Estimates, from a fitted model

For each compound: ML-estimated elastic constant C12 [GPa]; ML-estimated average atomic volume [Å³/atom]; ML-estimated Debye characteristic temperature [K]; ML-estimated formation enthalpy [eV/atom]
Al3Ag2PSe8 = 26.4 24 217 -0.65
Sn<sub>0.86</sub>Y<sub>0.14</sub>O<sub>1.9</sub> = 130 12.1 512 -2.21
F = 3.57 15.2 157 -0.22
Ti<sub>0.17</sub>Fe<sub>0.83</sub> = 100 12.4 437 -0.13
Dy<sub>2</sub>ScAlSi<sub>2</sub>O<sub>10</sub> = 100 11.6 564 -3.63
CoCl<sub>3</sub> = 11.9 21 228 -0.87
NaSrF<sub>3</sub> = 27.9 15.0 391 -3.70
Pr2S2.1O0.9 = 67 22 293 -2.91
F6Rb2Ti = 17.9 16.4 251 -3.44
K<sub>0.02</sub>Rb<sub>0.98</sub>Br = 4.97 41 135 -2.03
Co<sub>0.98</sub>I<sub>0.02</sub> = 148 11.5 428 0.00
Eu<sub>3</sub>Cr<sub>2</sub>As<sub>5</sub> = 34.1 23 239 -0.93
YbTe<sub>3</sub> = 11.6 30 168 -0.92
NdB2 = 53 13.1 557 -0.59
Ni<sub>0.51</sub>Cu<sub>0.49</sub> = 134 11.3 397 -0.01
Hf<sub>1.89</sub>Cr<sub>1.11</sub> = 57 18.4 237 -0.05
Cu<sub>0.96</sub>Au<sub>0.04</sub> = 123 12.0 331 -0.01
Mo<sub>3</sub>Pb<sub>7</sub> = 47.1 24 150 0.19
TaSi<sub>3</sub> = 92 14.5 555 -0.39
Rb<sub>2</sub>Yb<sub>3</sub>Au<sub>3</sub> = 16.1 33 119 -0.55
Hg2C (Fm-3m) = 61 18.4 138 0.80
Fe<sub>0.98</sub>Mg<sub>0.02</sub>CO<sub>3</sub> = 113 9.8 520 -1.57
Gd<sub>0.1</sub>Tm<sub>0.9</sub> = 30.1 30 187 -0.10
Na<sub>3</sub>TiICl<sub>6</sub> = 10.7 27 185 -1.81
MgAs = 37.0 22 323 -0.59
Ho<sub>2</sub>Ti<sub>1.3</sub>Pd<sub>0.7</sub>O<sub>7</sub> = 128 11.8 448 -3.18
Ge<sub>0.74</sub>Sn<sub>0.26</sub> = 35.8 25 302 0.02
Pb<sub>0.3</sub>Ba<sub>0.7</sub>Se (Fm-3m) = 18.4 33 184 -1.73
LaSe<sub>2</sub>F<sub>11</sub> = 13.3 15.8 207 -2.53
Sb0.19Ir0.81 = 211 15.6 265 -0.01
BaCuO<sub>2</sub> = 68 16.1 326 -1.87
Mn<sub>3</sub>Tl<sub>2</sub>O<sub>6</sub> = 52 13.2 285 -1.59